Learned estimates of DFT results for possibly hypothetical materials (not simulated directly)

[ML-r2SCAN+rVV10] (001) C10H12MnTa2O6 surface [#15], from the bulk band edges: ionisation energy = 4.6 eV
[ML-DFT-r2SCAN] (010) AlInS2 surface [#61]: E_surf = 0.2 J/m2
[ML-r2SCAN and HSE06] GaZr2NbO8 [I-42m]: total (electronic + ionic) dielectric constant = 33
[ML-DFT-HSE06] Ba2MgO5Ta [#1]: estimated band gap = 0.9 eV